At the ML-r2SCAN+rVV10 level, amorphous Ge84Sr16 oxide (remark: a learned potential made the glass) shows a density of 4.15 g/cm³.